Machine-learning estimates for real and hypothetical materials (not calculations):

With ML-HSE06, we obtain for AgMnN (P4/nmm) an estimated E_gap of 0.0 eV.

With ML-HSE06, we obtain for Ba2GaBiP (P2_1/m, #11) an estimated E_gap of 0.0 eV.

With ML-HSE06, we obtain for ordered Sr1.6Ca2.4MnN4 (P4_2nm, #102) an estimated E_gap of 0.8 eV.

Calculations on SrMnCr4Te8 (F-43m, #216) with ML-HSE06 yield an estimated E_gap of 0.3 eV.

With ML-HSE06, we obtain for Sr2SnBiN (P4/mmm) an estimated E_gap of 0.0 eV.

With ML-HSE06, we obtain for Zn3O2(CO3) (Pmn21) an estimated E_gap of 3.7 eV.

Calculations on PtAlSi (Cmce) with ML-HSE06 yield an estimated E_gap of 0.0 eV.

Calculations on Ag8ScAl7O16 (I-4m2, #119) with ML-HSE06 yield an estimated E_gap of 2.4 eV.

With ML-HSE06, we obtain for KSrNpO4 (I4mm, #107) an estimated E_gap of 2.7 eV.

With ML-HSE06, we obtain for La2Tm4O9 (C2/m) (remark: 4f levels left out) an estimated E_gap of 5.2 eV.

With ML-HSE06, we obtain for MnNbS4 (Pmn2_1, #31) an estimated E_gap of 0.0 eV.

Calculations on HgB2Te3Se (P2_12_12_1, #19) with ML-G0W0 with spin-orbit coupling yield an estimated E_gap of 1.6 eV.

With ML-DD-r2SCANH, we obtain for Zn3Al2Si6O18 (Cccm, #66) an estimated E_gap of 8.6 eV.

With ML-HSE06, we obtain for CaRhNpO2 (I4mm, #107) an estimated E_gap of 0.0 eV.

With ML-HSE06, we obtain for Na2YIO6 (P2_1/c, #14) an estimated E_gap of 4.7 eV.

Calculations on Bi8V7TcO32 (P1, #1) with ML-HSE06 yield an estimated E_gap of 2.3 eV.